Task: estimate the ML-r2SCAN+rVV10 result for rhombohedral BaTiO$_{3}$ (11$\bar{2}$0)/Sm$_{2}$O$_{2}$Te (103) (remark: this method failed a lab check).
Answer: W$_{sep}$ 1.37 J/m2

Q: What does ML-r2SCAN+U and HSE06 give for triclinic Al$_{2}$AcO$_{5}$ (space group P$\bar{1}$, no. 2)?
A: The static ε$_{r}$ is 12.9.

Q: What does ML-r²SCAN give for a trigonal MgMn$_{2}$As$_{2}$(02$\bar{2}$1) slab (space group P$\bar{3}$m1, no. 164)?
A: The ionization potential is 4.27 eV.

Task: estimate the ML-r2SCAN+U result for hexagonal Ba$_{2}$Ti$_{3}$Mn$_{2}$P$_{2}$O$_{16}$ (space group P$\bar{6}$2c, no. 190).
Answer: estimated bandgap energy 1.58 eV

Task: estimate the ML-r²SCAN result for the a-SiO$_{2}$/a-HfO$_{2}$ heterostructure with a ternary oxide interlayer of 50 cation% Nb and 50 cation% Ga (remark: a learned potential made the glass; this method failed a lab check; the HfO2 is largely crystalline).
Answer: V$_{t}$ shift -0.001 V

Q: What does ML-r²SCAN give for a neutral Sr vacancy in Sr3Al3NbSi2O14 (space group P321) (Sr-rich)?
A: The formation energy is 11.26 eV.

Task: estimate the ML-r²SCAN result for the Ni$_{5}$Ga$_{3}$–O-terminated diamond (110) interface.
Answer: energy per unit interface area 0.86 J/m2

Task: estimate the ML-r²SCAN result for TlCuCo2Se2S2 (space group P2).
Answer: shear elastic modulus 15.7 GPa